Estimated by a model fitted to DFT

According to ML-HSE06, the P_Hf-Se_O pair in HfZrO4 in Pc (an ordered alloy) has a binding energy associated with P_Hf(+1) + Se_O(+4) → P_Hf–Se_O(+5) of 1.49 eV.
At the ML-HSE06 level, Na on Al's site next to Sn on Al's site in α-Al2O3 in R-3c shows an energy released by the reaction Na_Al(-1) + Sn_Al(+1) → Na_Al–Sn_Al(0) of 0.79 eV.
At the ML-estimated HSE06 level, Cd on Si's site next to P on O's site in alpha-quartz SiO2 shows a binding energy for Cd_Si(-1) + P_O(+1) → Cd_Si–P_O(0) of 4.3 eV.
At the ML-predicted HSE06 level, a complex of hydrogen at an interstitial site and vanadium at an interstitial site in 4H-SiC shows a complex binding energy (positive if bound) for neutral pair from neutral constituents of 2.79 eV.
At the estimated HSE06 level, a complex of K at a Hf site and a Mg_Hf substitution in m-HfO2 shows a binding energy associated with K_Hf(0) + Mg_Hf(0) → K_Hf–Mg_Hf(0) of 1.7 eV.
According to ML-HSE06, the P_O substitutional defect and Ti substituting for Ce on neighbouring sites in ceria (CeO2) has a binding energy in the neutral charge state of 1.33 eV.
At the ML-predicted HSE06 level, Na occupying one In site adjacent to one O atom in place of a host P atom in zinc-blende InP shows a neutral-state association energy of 2.42 eV.
According to surrogate HSE06, As on N's site next to As on N's site in wurtzite AlN has a binding energy with pair and constituents neutral of 0.03 eV.
According to ML-estimated HSE06, Ta substituting for B in the first coordination shell of Mo occupying one B site in hexagonal BN has a binding energy (positive if they attract) (Fermi level at the valence band's top) of -2.39 eV.
At the estimated HSE06 level, a complex of Y in place of one In atom and a Cr_i interstitial in bixbyite In2O3 in Ia-3 shows a binding energy in the neutral charge state of 0.1 eV.
At the surrogate HSE06 level, the Pt_Si-Ru_Si complex in diamond cubic Si in Fd-3m shows a defect-pair binding energy for Pt_Si(-1) + Ru_Si(0) → Pt_Si–Ru_Si(-1) of 1.25 eV.
At the ML-HSE06 level, the nearest-neighbour pair of the Zr monovacancy and Sr on the Zr sublattice in monoclinic ZrO2 shows a binding energy (positive if they attract) (between neutral defects) of 1.67 eV.
According to ML-predicted HSE06, a single Na interstitial as a nearest neighbour of Mo substituting for Ga in wurtzite GaN has a charge-conserving binding energy for Mo_Ga(0) + Na_i(+1) → Mo_Ga–Na_i(+1) of 0.26 eV.
At the surrogate HSE06 level, a nearest-neighbor pair of an extra, interstitial lithium atom and a F_O substitution in rock-salt MgO shows a binding energy (positive if they attract) (between neutral defects) of 0.33 eV.
At the surrogate HSE06 level, La on C's site next to O on C's site in diamond shows a pair binding energy at total charge +1 of 5.3 eV.
At the ML-estimated HSE06 level, the Na_Ga-Si_Ga complex in zinc-blende GaAs shows a binding energy evaluated at the valence band's top of 0.39 eV.